ML-r2SCAN+rVV10 gives Si48As8Se44 glass (at.%) (remark: a learned potential made the glass) a formation energy of -0.2 eV/atom.
ML-r2SCAN+rVV10 predicts that Si88C12 glass (ρ = 2.229 g/cm³) (remark: a learned potential made the glass) has a formation energy of 0.3 eV/atom.
ML-r2SCAN+rVV10 predicts that amorphous Ge87Hf13 oxide (remark: a learned potential made the glass) has a formation energy of -2.0 eV/atom.
ML-r2SCAN+rVV10 predicts that amorphous Si45B36Ti11P8 oxide (remark: a learned potential made the glass) has a formation energy of -2.8 eV/atom.
ML-r2SCAN+rVV10 gives Si0.65La0.29Ca0.06O1.26N0.36 glass (remark: a learned potential made the glass) a formation energy of -2.8 eV/atom.
ML-r2SCAN+rVV10 predicts that Zr37S63 glass (at.%) (remark: a learned potential made the glass) has a formation energy of -1.7 eV/atom.
ML-r2SCAN gives amorphous Ni66Zr23B11 (remark: a learned potential made the glass) a formation energy of -0.3 eV/atom.
ML-r2SCAN+rVV10 predicts that amorphous Mo54Al36Ta10 oxide (remark: a learned potential made the glass) has a formation energy of -2.6 eV/atom.
ML-r2SCAN+rVV10 predicts that amorphous Al43Hf33Si24 oxynitride with 45% N (remark: a learned potential made the glass) has a formation energy of -2.4 eV/atom.
ML-r2SCAN+rVV10 gives Ta2O5–ZrO2 glass (62.6 mol% Ta2O5, 37.4 mol% ZrO2) (remark: a learned potential made the glass) a formation energy of -3.2 eV/atom.
ML-r2SCAN predicts that non-crystalline Fe61Co25B14 (at.%) (remark: a learned potential made the glass) has a formation energy of 0.0 eV/atom.
ML-r2SCAN+rVV10 gives HfO2–Ta2O5–La2O3 glass (88.9 mol% HfO2, 8.9 mol% Ta2O5, 2.2 mol% La2O3) (remark: a learned potential made the glass) a formation energy of -3.6 eV/atom.
ML-r2SCAN+rVV10 predicts that (HfO2)0.795(Lu2O3)0.17(MgO)0.035 glass (remark: a learned potential made the glass) has a formation energy of -3.7 eV/atom.
ML-r2SCAN+rVV10 gives C78H16Si6 glass (ρ = 2.395 g/cm³) (remark: a learned potential made the glass) a formation energy of 0.4 eV/atom.
ML-r2SCAN+rVV10 predicts that Al0.63Mg0.37O0.49N0.55 glass (remark: a learned potential made the glass) has a formation energy of -2.1 eV/atom.
ML-r2SCAN+rVV10 gives amorphous Hf63Zr20Zn9Y8 oxynitride with 35% N (remark: a learned potential made the glass) a formation energy of -2.9 eV/atom.
ML-r2SCAN+rVV10 predicts that (La2O3)0.71(Ta2O5)0.29 glass (remark: a learned potential made the glass) has a formation energy of -3.6 eV/atom.
ML-r2SCAN+rVV10 gives Al0.81Sr0.14Si0.05O1.25N0.14 glass (remark: a learned potential made the glass) a formation energy of -3.0 eV/atom.
ML-r2SCAN+rVV10 predicts that Ge5As43Sb43S9 glass (at.%) (remark: a learned potential made the glass) has a formation energy of 0.1 eV/atom.
ML-r2SCAN+rVV10 gives Co13As12Te69Se6 glass (at.%) (remark: a learned potential made the glass) a formation energy of 0.0 eV/atom.
ML-r2SCAN+rVV10 gives (HfO2)0.455(In2O3)0.207(Ga2O3)0.172(SnO2)0.166 glass (remark: a learned potential made the glass) a formation energy of -2.5 eV/atom.
ML-r2SCAN+rVV10 gives Si11C31O9H49 glass (at.%, ρ = 1.902 g/cm³) (remark: a learned potential made the glass) a formation energy of -0.4 eV/atom.
ML-r2SCAN+rVV10 predicts that Ga7As70Te23 glass (at.%) (remark: a learned potential made the glass) has a formation energy of 0.1 eV/atom.
ML-r2SCAN+rVV10 gives amorphous Mg71Ge29 oxide (remark: a learned potential made the glass) a formation energy of -2.5 eV/atom.
ML-r2SCAN+rVV10 gives amorphous Ti35Ta33Nb32 oxide (remark: a learned potential made the glass) a formation energy of -3.0 eV/atom.
ML-r2SCAN+rVV10 gives (In2O3)0.316(HfO2)0.474(ZnO)0.211 glass (remark: a learned potential made the glass) a formation energy of -2.5 eV/atom.
ML-r2SCAN+rVV10 predicts that (Ta2O5)0.354(PbO)0.611(Nb2O5)0.035 glass (remark: a learned potential made the glass) has a formation energy of -2.5 eV/atom.
ML-r2SCAN gives non-crystalline Fe79Y10P11 (at.%) (remark: a learned potential made the glass) a formation energy of -0.1 eV/atom.
ML-r2SCAN predicts that non-crystalline Mo84Co10W6 (at.%) (remark: a learned potential made the glass) has a formation energy of 0.3 eV/atom.
ML-r2SCAN+rVV10 predicts that amorphous Si25Sb9Se66 (remark: a learned potential made the glass) has a formation energy of -0.3 eV/atom.
ML-r2SCAN+rVV10 predicts that amorphous Bi45Si31Ta15Ga9 oxide (remark: a learned potential made the glass) has a formation energy of -2.3 eV/atom.
ML-r2SCAN gives non-crystalline W49Pd18B33 (at.%) (remark: a learned potential made the glass) a formation energy of 0.1 eV/atom.